Estimates, from a fitted model

Columns: ML-estimated dielectric constant; ML-estimated enthalpy of formation ΔH_f [eV/atom]; ML-estimated Hill shear modulus [GPa]; ML-estimated volume modulus [GPa]
Be2CuTc2Se10 is 13.6, -0.47, 24, 45
SmScH2O4 is 16.5, -2.87, 51, 110
LuMn4B3O10 is 11.2, -2.60, 53, 140
Cs3H2Na5O11Pt3 is 8.3, -1.34, 20, 41
BiNbO6Ti (space group No. 60) is 78, -2.56, 60, 120
KSr8La3Nd6O22 is 24.1, -3.38, 51, 100
Ni3As2O6 is 8.3, -1.33, 55, 120
Ti3SnO8 is 47.2, -2.92, 100, 210